These calculated values have been blurred a little, so none is exact.

The metastable (2+/1+) defect level below the bottom of the conduction band obtained with approximate HSE06 hybrid DFT for In on Ga's site next to S on O's site in β-Ga2O3 (C2/m) is about 1.81 eV.
The approximate HSE06 hybrid DFT number for the metastable (2−/3−) defect level below the bottom of the conduction band of the N_O–Sr_Hf center in HfZrO₄ (HZO) (Pc, No. 7, chemically ordered alloy) is about 3.14 eV.
Entry for the point defect Ba_Zr in monoclinic zirconium dioxide (P2₁/c, No. 14) (remark: the host may rearrange around Ba_Zr(0)): approximate HSE06 hybrid DFT metastable (0/1−) defect level below the bottom of the conduction band = about 4.27 eV.
The approximate HSE06 hybrid DFT number for the metastable (6+/5+) defect level below the bottom of the conduction band of S on O's site in bixbyite In2O3 (Ia-3) (remark: the host may rearrange around S_O(+6); S_O(+6) may not be converged) is about 0.83 eV.
What does approximate HSE06 hybrid DFT give for the metastable (1+/0) defect level below the bottom of the conduction band of the Al_Hf–Sr_Hf center in o-hafnia (Pca2₁, No. 29) (remark: the host may rearrange around Al_Hf–Sr_Hf(0))? about 5.59 eV.
Our approximate HSE06 hybrid DFT estimate of the metastable (3+/2+) defect level below the bottom of the conduction band for the C_O–Cuᵢ center in baddeleyite-type hafnia (remark: a level of C_O–Cu_i may be missing) is 3.5 eV.
Entry for the C_O–Fᵢ center in monoclinic zirconium dioxide (P2₁/c, No. 14) (remark: C_O–F_i can rearrange into a lower defect): approximate HSE06 hybrid DFT metastable (2−/3−) defect level below the bottom of the conduction band = about 2.7 eV.
This section concerns the Mg_Si–Si_C center in 4H-silicon carbide, whose metastable (3+/2+) defect level below the bottom of the conduction band in approximate HSE06 hybrid DFT is about 1.9 eV.
The metastable (1+/0) defect level below the bottom of the conduction band obtained with approximate HSE06 hybrid DFT for C on O's site next to In on Hf's site in monoclinic HfO2 (P21/c) is 2.4 eV.
If you need the metastable (3+/2+) defect level below the bottom of the conduction band for the Hf_Al–N_O center in corundum (aluminum oxide), approximate HSE06 hybrid DFT gives about 8.2 eV.
In approximate HSE06 hybrid DFT, the metastable (1−/2−) defect level below the bottom of the conduction band associated with the F_O–V_O center in HfO₂ (hafnia) (Pca2₁, No. 29) is 0.5 eV.
